Machine-learning estimates, not calculations

crystalline InGaZnO4, with Ga and Zn ordered in rows, interstitial Fe next to interstitial H | surrogate HSE06 | binding energy (positive if they attract) (Fe_i(+1) + H_i(+1) → Fe_i–H_i(+2)): -0.17 eV
litharge-type SnO, K at a site normally held by Sn next to Re at a site normally held by Sn | ML-HSE06 | neutral-state association energy: 1.05 eV
4H-SiC, Ge occupying one C site immediately neighbouring B substituting for C | ML-estimated HSE06 | binding energy of the neutral pair: 0.64 eV
fluorite CaF2, W on the Ca sublattice paired with the Si_Ca substitutional defect at nearest-neighbour distance | ML-estimated HSE06 | neutral binding energy: 1.54 eV
diamond, B at a site normally held by C immediately neighbouring one Mn atom in an interstitial position | surrogate HSE06 | fixed-charge binding energy (q = -1): 0.52 eV
bixbyite In2O3, complex of Mo at an In site and interstitial H | ML-predicted HSE06 | binding energy of the +4 complex: -0.93 eV
baddeleyite-type HfO2, single N interstitial and the Sc_Hf substitutional defect side by side | ML-predicted HSE06 | binding energy (positive if they attract) (Sc_Hf(-1) + N_i(-1) → Sc_Hf–N_i(-2)): -0.09 eV
corundum (Al2O3), nearest-neighbour configuration of the Sr_Al substitutional defect and Sb substituting for Al | ML-HSE06 (remark: shallow levels aren't counted) | ε(+1/-1) referenced to the valence band edge: 5.01 eV
hexagonal BN, complex of a F_i interstitial and a nickel atom at an interstitial site | surrogate HSE06 | binding energy (positive if they attract) (F_i(0) + Ni_i(+1) → F_i–Ni_i(+1)): 2.49 eV
GaP (F-43m), N atom at an interstitial site with charge -1, zinc-blende | ML-estimated r2SCAN | kinetic barrier to long-range diffusion: 1.5 eV
α-quartz SiO2 (P3221), interstitial K next to an O interstitial | ML-HSE06 | fixed-charge binding energy (q = +2): -0.76 eV
HfSiO4 (I41/amd), Ga at a site normally held by Si adjacent to C occupying one O site | estimated HSE06 | binding energy for all-neutral constituents: 3.21 eV
silicon, Zr on the Si site next to a Ni interstitial | surrogate HSE06 | binding energy associated with Zr_Si(0) + Ni_i(0) → Zr_Si–Ni_i(0): 0.13 eV
wurtzite AlN, Li_Al-Te_N complex | surrogate HSE06 | complex binding energy for total charge +3: 4.63 eV
rock-salt TiC, Zr_Ti + V_Ti complex | surrogate r2SCAN | migration barrier: 5.11 eV
wurtzite GaN, Fe at an interstitial site and interstitial C on neighbouring sites | surrogate HSE06 | binding energy for C_i(+2) + Fe_i(+1) → C_i–Fe_i(+3): -0.37 eV
2H-MoS2, F on S's site next to Re on Mo's site | surrogate HSE06 | binding energy for all-neutral constituents: 0.39 eV
monoclinic ZrO2, complex of F substituting for O and In substituting for Zr at nearest-neighbour separation | estimated HSE06 | binding energy (positive if they attract) (F_O(+1) + In_Zr(0) → F_O–In_Zr(+1)): 0.23 eV
2H-WS2 (P63/mmc), Mg on W's site next to N on S's site | surrogate HSE06 (remark: shallow levels aren't counted) | transition level above valence band (-2/-3): 1.22 eV
La2O3, Ta interstitial carrying total charge +4, hexagonal | estimated HSE06 | migration barrier: 1.89 eV
cubic BAs (F-43m), Be_B substitutional defect and one Ca atom in place of a host B atom side by side | ML-estimated HSE06 (remark: shallow levels aren't counted) | transition level for -1/-2 relative to the VBM: 1.1 eV
Si2N2O (Cmc21), complex of F on the N site and W in place of one Si atom | surrogate HSE06 | binding energy of the pair in charge state +1: 1.5 eV
zinc-blende CdTe, nearest-neighbour pair of one Si atom in place of a host Cd atom and one Ba atom in place of a host Cd atom | surrogate HSE06 | binding energy of the neutral pair: 0.36 eV
zinc-blende ZnTe, phosphorus substituting for tellurium beside lithium in place of one zinc atom | estimated HSE06 | reaction energy gain for Li_Zn(-1) + P_Te(-1) → Li_Zn–P_Te(-2): -0.31 eV
HfZrO4 (Pc), Fe on Zr's site next to La on Hf's site, an ordered alloy | ML-predicted HSE06 | binding energy for Fe_Zr(-2) + La_Hf(-1) → Fe_Zr–La_Hf(-3): -0.05 eV
monoclinic Ga2O3, complex of sulfur at an oxygen site and a chromium atom at an interstitial site | surrogate HSE06 | fixed-charge binding energy (q = +4): -0.69 eV
zinc-blende SiGe, In substituting for Si as a nearest neighbour of interstitial H, an ordered alloy | estimated HSE06 | binding energy when E_F lies at the conduction band's bottom: -0.27 eV